Learned estimates of DFT results for possibly hypothetical materials (not first-principles results)

Within ML-DFT (r2SCAN), the (C_Cl + Cl_C) defect complex in monoclinic C4H8ClCuOS (P21/c) (charge: 0) is found to have a formation energy of a pair of neighbouring anti-site defects of 2.97 eV.
The (As_S + S_As) defect complex in tetragonal Hf2GaAsSeS (P-4m2) (charge: 0) was studied in ML-DFT (r2SCAN), where its formation energy of a pair of neighbouring anti-site defects equals 0.18 eV.
Within ML-DFT (r2SCAN), the (Al_Ni + Ni_Al) defect complex in rhombohedral intermetallic BaNi3Al9 (R32) (charge: 0) is found to have a formation energy of a pair of neighbouring anti-site defects of 1.94 eV.
Within ML-DFT (r2SCAN), the (Hg_Se + Se_Hg) defect complex in monoclinic ordered HgSe1.5S0.5 (P21) (charge: 0) is found to have a formation energy of a pair of neighbouring anti-site defects of 1.48 eV.